# Estimates from a network trained on simulations for known or invented materials

When amorphous Al17Sb13Se70 is calculated with an ML model of a learned potential, the dens. is 4.43 g/cm³.
We ran ML-r²SCAN and PBEsol+U on PbBi2S4 (R-3m) and found that its ε$_{s}$ is 94.
When ZrRu$_{2}$ on a Ge(111) substrate is calculated with ML-r²SCAN with HSE06 band edges (remark: this method failed a lab check), the electron barrier height is 0.48 eV.
We ran ML-DFT (r2SCAN) on K1 O8 W2 Y1 (P3m1) and found that its electron effective mass is 2.9 m_0.
When a (310)-oriented Cu2 Ni1 Zn1 surface (P4/mmm) is calculated with ML-DFT (r2SCAN), the vacuum work function is 4.53 eV.
We ran ML-DFT (r2SCAN) on the (11-23) surface of YCo2Cu3 (P6/mmm) and found that its vacuum work function is 3.97 eV.
We ran ML-r²SCAN+rVV10 on Ag1 Ba1 Sc1 Te3 (P2$_{1}$/m) (remark: without LO-TO splitting) and found that its maximum zone-center phonon frequency (no LO-TO splitting) is 214 1/cm.
When a neutral vacancy on the oxygen sublattice in Bi1 O7 Ti8 (Cmmm) (O-rich limit) is calculated with ML-DFT (r2SCAN), the ΔE$_{f}$ is 5.37 eV.
When a (401)-oriented Hf1 La2 O5 surface (Cmc2$_{1}$) is calculated with ML-DFT (r2SCAN), the E$_{surf}$ is 0.96 J/m^2.
When the silver self-interstitial in Ag1 F6 Ga1 Zn1 (P$\bar{3}$1c) is calculated with ML-r²SCAN with HSE06 band edges (remark: further charges may be stable), the (+1/0) CTL above the VBM is 3.75 eV.
When Ga7Ge2 (R-3m) is calculated with ML-DFT (r2SCAN), the enthalpy of formation is 0.14 eV atom⁻¹.
When Sc vacancy in GeSc4Se7 (P-3m1) (in the growth that favours it most) is calculated with ML-r²SCAN+rVV10 with HSE06 band edges (remark: further charges may be stable), the defect formation enthalpy with the Fermi energy at midgap is 0.02 eV.
When an amorphous Zr$_{0.7}$Sr$_{0.3}$O$_{1.24}$N$_{0.31}$/4H-SiC stack is calculated with ML-r²SCAN with hybrid band edges (remark: a learned potential made the glass; this method failed a lab check), the conduction band offset (CBO, barrier for electrons) is 0.11 eV.
We ran ML-r²SCAN+rVV10 on a-ZrO$_{0.545}$N$_{0.97}$ (remark: a learned potential made the glass) and found that its elastic modulus is 152 GPa.
When Ga on In's site in InAlP2 (I-42d) is calculated with ML-hybrid DFT (HSE06) (remark: further charges may be stable), the (0/-1) CTL above the VBM is 2.58 eV.
When amorphous 62.1ZnO·32.6WO$_{3}$·5.3Al$_{2}$O$_{3}$ is calculated with ML-r²SCAN+rVV10 (remark: a learned potential made the glass), the elastic modulus is 63 GPa.
When the (111) surface of AcNbPt6 (P4/mmm) is calculated with ML-DFT (r2SCAN), the vacuum work function is 3.99 eV.
When amorphous Si74Na15Ba6B5 oxide is calculated with ML-r²SCAN+rVV10 (remark: a learned potential made the glass), the dens. is 2.50 g/cm³.
When Ge1 Hf1 Zr1 (P$\bar{6}$m2) is calculated with ML-DFT (r2SCAN), the enthalpy of formation is -0.68 eV atom⁻¹.
We ran ML-r²SCAN+rVV10 with HSE06 band edges on BaSnF6(01-12) contacted by Ag2F(10-10) (remark: this method failed a lab check) and found that its electron barrier height is 1.74 eV.
We ran ML-r²SCAN+rVV10 on single-layer ZrS$_{2}$/Ta$_{2}$Se and found that its unrelaxed work of separation W$_{sep}$ is 0.43 J/m^2.
We ran ML-DFT (r2SCAN) on Zr3Cu4Si2 on β-Ga2O3(010) and found that its interface energy is -0.75 J/m^2.
When Gd3 O6 Sc1 (R$\bar{3}$) is calculated with ML-r²SCAN+U, the G-modulus is 61 GPa.
We ran ML-hybrid DFT (HSE06) on KCrP2O7 (P21/c) and found that its estimated energy band gap is 5.07 eV.